Machine-learning estimates, not calculations

ML-estimated r²SCAN+rVV10 run on RuSi (110) covered by Ir (111) (remark: this method has passed no lab check, and failed one on pairs that react) finished: ideal work of separation (W_sep) = 4.51 J/m²
ML-estimated r²SCAN+rVV10 run on orthorhombic NiSi (001) on a cubic LuMg (100) substrate finished: separation work = 3.79 J/m²
ML-estimated r²SCAN+rVV10 run on hexagonal AlB₂ (101̄1) on a tetragonal TaMoN (001) substrate finished: separation work = 1.49 J/m²
ML-estimated r²SCAN+rVV10 run on cubic Cu₃Au (100) on a rhombohedral LaAlO₃ (112̄0) substrate (remark: this method failed a lab check: work of separation) finished: separation work = 1.25 J/m²
ML-estimated r²SCAN+rVV10 run on R-3m Sb(0001) on Fm-3m AgCl(110) (remark: this method failed a lab check: work of separation) finished: separation work = 0.58 J/m²
ML-estimated r²SCAN+rVV10 run on P42/nmc Nb4O5(100) on P63mc CdS(11-20) (remark: this method failed a lab check: work of separation) finished: separation work = 1.78 J/m²
ML-estimated r²SCAN+rVV10 run on 3C-Ag (111) on a cubic ScB₁₂ (111) substrate finished: separation work = 2.42 J/m²
ML-estimated r²SCAN+rVV10 run on orthorhombic CaAg (010) on a cubic CdS (111)A substrate (remark: this method failed a lab check: work of separation) finished: separation work = 1.49 J/m²
ML-estimated r²SCAN+rVV10 run on hexagonal Li₃As (0001) on a cubic InP (111)B substrate finished: separation work = 1.04 J/m²
ML-estimated r²SCAN+rVV10 run on I4/mmm WSi2(110) on P63/mcm Hf5Ge3(0001) finished: separation work = 3.52 J/m²
ML-estimated r²SCAN+rVV10 run on tetragonal Zr₃GeO₈ (101) on a monoclinic Ta₂O₅ (100) substrate finished: separation work = 1.72 J/m²
ML-estimated r²SCAN+rVV10 run on chalcopyrite MgGeP₂ (110) on a cubic Na₂S (111) substrate finished: separation work = 0.38 J/m²
ML-estimated r²SCAN+rVV10 run on NaCl-type PaAs (100) on an orthorhombic MoP₂ (010) substrate finished: separation work = 1.65 J/m²
ML-estimated r²SCAN+rVV10 run on P42/mnm V8N(110) on Fm-3m TiC(100) finished: separation work = 4.06 J/m²
ML-estimated r²SCAN+rVV10 run on monoclinic Cu₆Sn₅ (100) on a ferroelectric orthorhombic HfO₂ (110) substrate (remark: this method failed a lab check: work of separation) finished: separation work = 0.95 J/m²
ML-estimated r²SCAN+rVV10 run on I41md TaP(103) on Pm-3m CoAl(100) finished: separation work = 5.02 J/m²